These calculated values have been blurred a little, so none is exact

Crystal & Case & Method & Transition level above valence band (+1/0) [eV] \\
\hline
α-Al2O3 & Hf atom occupying an Al site paired with Y on the Al site & approximate HSE06 & 6.49 \\